# Properties predicted by machine learning for real and hypothetical materials

When C vacancy in Mg2C in Fm-3m is calculated with ML-r2SCAN with HSE06 band edges (remark: further charges may be stable), the donor level (+/0) above E_v is 1.4 eV.
We ran ML-r2SCAN on Au3Ru on amorphous Al2O3 (remark: a learned potential made the glass; this method failed a lab check) and found that its metal gate effective work function is 5.0 eV.
When the VPd₂/diamond(111) contact is calculated with ML-r2SCAN with HSE06 band edges (remark: this method failed a lab check), the n-type Schottky barrier is 4.0 eV.
We ran ML-r2SCAN+rVV10 on amorphous 70La₂O₃-30Nb₂O₅ (mol%) (remark: a learned potential made the glass) and found that its formation energy relative to the pure elements is -3.5 eV/atom.